{"compound": "amorphous Hf66W34 oxide", "method": "ML-r2SCAN with HSE06's shift", "remark": "a learned potential made the glass; this method failed a lab check", "predicted optical gap E_opt from Tauc extrapolation [eV]": 4.15}
{"compound": "glassy Si21Sn9In70", "method": "ML-r2SCAN with HSE06's shift", "remark": "a learned potential made the glass; this method failed a lab check", "predicted optical gap E_opt from Tauc extrapolation [eV]": 0.71}
{"compound": "73Nb2O5-27Ta2O5 glass (mol%)", "method": "ML-r2SCAN with HSE06's shift", "remark": "a learned potential made the glass; this method failed a lab check", "predicted optical gap E_opt from Tauc extrapolation [eV]": 4.20}
{"compound": "62.6B2O3-37.4TiO2 glass (mol%)", "method": "ML-r2SCAN with HSE06's shift", "remark": "a learned potential made the glass; this method failed a lab check", "predicted optical gap E_opt from Tauc extrapolation [eV]": 4.73}
{"compound": "Ge55Ga22S23 glass", "method": "ML-r2SCAN with HSE06's shift", "remark": "a learned potential made the glass; this method failed a lab check", "predicted optical gap E_opt from Tauc extrapolation [eV]": 0.76}
{"compound": "51.2Ta2O5-34.7ZrO2-14La2O3 glass (mol%)", "method": "ML-r2SCAN with HSE06's shift", "remark": "a learned potential made the glass; this method failed a lab check", "predicted optical gap E_opt from Tauc extrapolation [eV]": 4.83}
{"compound": "52TiO2-48PbO glass (mol%)", "method": "ML-r2SCAN with HSE06's shift", "remark": "a learned potential made the glass; this method failed a lab check", "predicted optical gap E_opt from Tauc extrapolation [eV]": 3.50}
{"compound": "amorphous Al63Y23Zr14 oxide", "method": "ML-r2SCAN with HSE06's shift", "remark": "a learned potential made the glass; this method failed a lab check", "predicted optical gap E_opt from Tauc extrapolation [eV]": 5.65}